Surrogate-model predictions

4H-SiC, one Ge atom in place of a host Si atom paired with the S-on-Si substitution at nearest-neighbour distance by ML-estimated HSE06 → energy lowering upon pairing, Ge_Si(0) + S_Si(0) → Ge_Si–S_Si(0) 0.04 eV
monoclinic HfO2, Lu_Hf-Na_Hf complex by ML-estimated HSE06 → binding energy (attraction positive) for Lu_Hf(-1) + Na_Hf(0) → Lu_Hf–Na_Hf(-1) 0.49 eV
monoclinic ZrO2, Y_Zr-Fe_i complex by surrogate HSE06 → neutral-state association energy 3.63 eV
2H-AlN, Sc replacing an Al atom beside Be at an Al site by ML-HSE06 → binding energy (positive if they attract) (Be_Al(-1) + Sc_Al(0) → Be_Al–Sc_Al(-1)) 0.1 eV